Properties predicted by machine learning for possibly hypothetical materials (not first-principles results):

potassium vanadium trioxide (KVO3) in Pbcm was studied in ML-r²SCAN, where its estimated VBM–CBM gap equals 3.45 eV.
Within ML-r2SCAN+rVV10, Ca3I8Na2 in C2/m is found to have an estimated VBM–CBM gap of 4.44 eV.